Estimates, from a fitted model

Correction: the ML-estimated Debye temperature θ_D of FeSe0.4815S0.4815 is 220 kelvins.
Correction: the ML-estimated fundamental band gap of Cu0.93Cd2.15In0.9114Al0.0186S4 is 1.41 eV.
Correction: the ML-estimated bulk modulus K of Ca0.95Sr0.05Cl2O6 is 22.3 GPa.
Correction: the ML-estimated elastic constant C44 of CeMnO3 is 73 GPa.
Correction: the ML-estimated average atomic volume of H7C6SIBr2O3 is 14.60 Å³.
Correction: the ML-estimated fundamental band gap of LaSr2H7 is 2.29 eV.
Correction: the ML-estimated indentation hardness of Nb2FeMo is 27 GPa.
Correction: the ML-estimated thermal conductivity of CuSbSCl2 is 1.41 W/(m K).
Correction: the ML-estimated highest phonon frequency of KZrHN2 is 2622 wavenumbers.
Correction: the ML-estimated fundamental band gap of Si0.99C0.01O2 is 8.68 eV.
Correction: the ML-estimated heat of formation of RhBr3 is -0.63 eV/atom.
Correction: the ML-estimated c lattice parameter of P63/mcm Gd6Nb4Ga43 is 8.47 ångströms.
Correction: the ML-estimated indentation hardness of Ta6Ni7 is 12 GPa.
Correction: the ML-estimated Young's modulus of WTiV [Im-3m] is 169 gigapascals.
Correction: the ML-estimated thermal conductivity of Yb1.86Sc0.14Ge2O7 is 2.88 W/(m K).
Correction: the ML-estimated fundamental band gap of Cs2HfBr6 is 4.18 eV.